At the ML-r2SCAN level, Na3AgU2S6 (space group C2/m) shows a shear modulus of 21.6 GPa.

According to ML-r2SCAN, a BiNi electrode on amorphous Al2O3, interfacial oxygen 7 nm⁻² (remark: a learned potential made the glass; this method failed a lab check) has a Φ_m,eff of 5.23 eV.

At the ML-r2SCAN+rVV10 level, double-layer SrHgF4 (remark: this method failed a lab check) shows a separation work of 0.424 J/m².

At the ML-r2SCAN level, V3C2 (space group Immm) shows a K_0 of 251 GPa.

At the ML-r2SCANh level, Gd12Ta3PO28 (space group C2/m) shows a static relative permittivity of 20.3.

According to ML-r2SCAN, Li7Zn3Mg3O3F13 (space group P4/nmm) has a K_0 of 105 GPa.

According to ML-r2SCAN, amorphous Sb67La33 oxynitride with 23% N (remark: a learned potential made the glass) has an estimated electronic band gap taking tail states into account of 2.37 eV.

At the ML-r2SCAN level, BeCdSi2P4 (space group I-4) (remark: without LO-TO splitting) shows a highest-frequency Γ mode without LO–TO splitting of 540 cm-1.

At the ML-r2SCAN level, Y2Zr18NiC3 (space group R32) shows a Drude plasma energy ħΩ_p of 1.61 eV.

At the ML-r2SCAN+rVV10 level, double-layer Ge5P2S4 (remark: this method failed a lab check) shows a separation work of 0.301 J/m².

At the ML-r2SCAN level, an amorphous SiO2/HfO2 stack with an oxide layer whose cations are 50% cerium and 50% vanadium (remark: a learned potential made the glass; this method failed a lab check; the HfO2 is largely crystalline) shows a gate threshold voltage shift of -0.439 V.

According to ML-RPBE, the (100) surface of Y3Cu4Al7 (space group C2/m) has a RPBE adsorption energy of COOH of -1.69 eV.

According to ML-r2SCAN, ruthenium containing dissolved zirconium at 600 kelvin has a grain boundary segregation free energy of -0.64 eV.

According to ML-r2SCAN, Ta2Zn20TeMo2 (space group I4/m) has an estimated bandgap energy of 0.00 eV.

According to ML-r2SCAN, Ba10GeIr2O5 (space group Pm-3m) has an estimated bandgap energy of 0.00 eV.

At the ML-r2SCAN level, a NbY electrode on amorphous HfO2 (remark: a learned potential made the glass; this method failed a lab check) shows a Φ_m,eff of 3.30 eV.

According to ML-HSE06 + SOC, the In0.1875Ga0.8125As0.125Sb0.875/InAsP (P content 87.5%) heterojunction (substrate: GaSb(001)) (remark: this method failed a lab check) has a VBM of In0.1875Ga0.8125As0.125Sb0.875 relative to InAs0.125P0.875 of 0.74 eV.

According to ML-r2SCAN+rVV10, Bi4NbO7Cl3 (space group Pc) has a formation enthalpy of -1.81 eV per atom.

At the ML-r2SCAN+rVV10 level, 74.3SiO2–20.9MgO–4.7B2O3 glass (mol%) (remark: a learned potential made the glass) shows a Young's modulus of 68 GPa.

According to ML-HSE06, an yttrium self-interstitial (Y_i) in CaY4ReIr2AlH24 (space group R3m) (remark: further charges may be stable) has a (0/+1) level relative to the valence band maximum of 2.75 eV.

At the ML-r2SCAN+rVV10 level, 37.6B2O3–33.3La2O3–29.1TiO2 glass (mol%) (remark: a learned potential made the glass) shows a formation energy per atom of -3.25 eV per atom.

At the ML-r2SCAN+rVV10 level, Rh(001) deposited on K-terminated KMgF3(001) (remark: this method failed a lab check) shows a work of interfacial separation per unit area of 0.38 J/m².

At the ML-r2SCAN+rVV10 level, P63/mcm Ti5Si3(10-10) on Cmcm ZrSi(010) (remark: this method failed a lab check) shows an interface separation energy of 3.64 J/m².

At the ML-r2SCAN level, a neutral Rh vacancy in RhCu2P2 (space group I4/mmm) (Rh-rich) shows an energy of formation of 1.06 eV.